# Learned estimates of DFT results for real and hypothetical materials

[ML-DFT-r2SCAN] Zn5P8 [No. 12], (010) surface: ionization potential = 4.9 eV
[ML-r2SCAN+rVV10] melt-quenched amorphous Zn0.6Sn0.26In0.08Si0.06O1.36 (remark: a learned potential made the glass): density (d) = 5.9 g/cc
[ML-r2SCAN with HSE06's shift] amorphous 74.6SnO2·8.1Al2O3·17.3SrO (remark: a learned potential made the glass; this method failed a lab check): predicted band gap energy by the Tauc method = 2.8 eV
[ML-r2SCAN and HSE06] RuYMg2O6 [No. 14]: electronic contribution to the dielectric constant = 4.9
[ML-DFT-PBEsol] Pd15MnLa16Sb32 [No. 121]: formation enthalpy = -0.9 eV/atom
[ML-DFT-r2SCAN] RhLaY2 [No. 62], (111) surface: work function Φ = 2.8 eV
[ML-DFT-r2SCAN] Rh5Ga7Mn8Sr2 [No. 1], (110) surface: surface energy γ = 1.3 J/m²
[ML-DFT-r2SCAN] SnGa2MgN4 [No. 121], temperature: 300: isotropic average of the lattice thermal conductivity tensor at 300 K without isotopic disorder (phonon Boltzmann equation, r2SCAN meta-GGA) = 80 W/m-K
[ML-DFT-r2SCAN] Na3Th2NpN6 [C2/m]: ion-clamped dielectric constant (r²SCAN) = 6.7
[ML-r2SCAN+rVV10] film of cubic neodymium monoselenide (100) on spinel magnesium scandium sulfide (110) (remark: this method failed a lab check): work of separation = 0.9 J/m²
[ML-r2SCAN, quasi-harmonic to first order] ZnPt3Co2 [No. 123]: r2SCAN-calculated average linear thermal expansivity at T = 300 K = 12 ppm/°C
[ML-DFT-r2SCAN] CaHf2F7 [No. 12]: effective mass of holes = 4 m0
[ML-r2SCAN and HSE06] CuCrRbFrF6 [No. 31]: static k value = 7
[ML-DFT-r2SCAN] melt-quenched amorphous B21Se54Ta25 (remark: a learned potential made the glass): density (d) = 7.2 g/cc
[ML-r2SCAN+rVV10] C22H14N8O14 [No. 2]: effective mass of holes = 10 m0
[ML-DFT-r2SCAN] CoTaAs [No. 62], (210) surface: energy of oxygen adsorption with the regularized-restored SCAN (r²SCAN) functional = -1.6 eV
[ML-r2SCAN+rVV10 with HSE06 band edges] chalcopyrite magnesium germanium phosphide (001) on top of orthorhombic silicon diselenide (010): valence band offset ΔEv (positive if lower in SiSe2) = 0.9 eV
[an ML model of the study of adsorption in HSE06+D4 (starting from r2SCAN's structures)] Ca3Tl3Ga2TePd8 [No. 160], (0001) surface: ΔE_ads(CO) at the HSE06-D4 level = -0.8 eV
[ML-DFT-r2SCAN] ZrCr4Si2 [Pnnm], (130) surface: work function Φ = 4.2 eV
[ML-HSE06 + SOC] CdS1−xSex (x = 0.375)/In0.625Ga0.375As0.9375Sb0.0625 heterojunction on a (001) InP substrate (remark: this method failed a lab check): conduction band offset ΔEc (positive if lower in CdS0.625Se0.375) = -0.1 eV
[ML-DFT-r2SCAN] TaMgLiO3 [No. 187]: average linear thermal expansivity at T = 300 K = 11 ppm/°C
[ML-DFT-r2SCAN] TaAlMg4O8 [No. 65]: electronic contribution to the dielectric constant = 3.4
[ML-DFT-r2SCAN] Nb3Ti3Si2 [No. 155], (10-14) surface: work function Φ = 3.7 eV
[ML-DFT-r2SCAN] Ga6Y2La [No. 191], (30-32) surface: work function Φ = 3.9 eV
[ML-DFT-r2SCAN] AuPbFe3Mn2Ti [No. 5]: plasma energy = 2.9 eV
[ML-DFT-HSE06] ordered MgSe0.875S0.125 [No. 216], missing Mg atom (remark: further charges may be stable): trap level Et − Ev (0/-) = 1.4 eV
[ML-DFT-r2SCAN] MnBi2TiO6 [R3]: electronic contribution to the dielectric constant = 6.3
[ML-r2SCAN+U] AlYTeO6 [No. 163], calculated at 300 K: lattice thermal conductivity without isotope scattering = 12 W/m-K
[ML-PBEsol + SOC] CuPt7Hf [No. 149]: electrical resistivity at 300 K = 29 μΩ-cm
[ML-r2SCAN+rVV10] amorphous Hf69Zr15Mg16 oxide (remark: a learned potential made the glass): Young modulus = 146 GPa
[ML-DFT-r2SCAN] SrCoSe2O6 [No. 15]: conduction-band effective mass = 10 m0
[ML-DFT-r2SCAN] Ca2MnH6 [Fm-3m]: electronic contribution to the dielectric constant = 4.5